Estimated by a model fitted to DFT

## zircon-type hafnium(IV) silicate, vacancy–Co defect pair (V_Hf–Co_i)
ML-HSE06 results
remark: shallow levels aren't counted
acceptor ionization energy (0/−1): 2.01 eV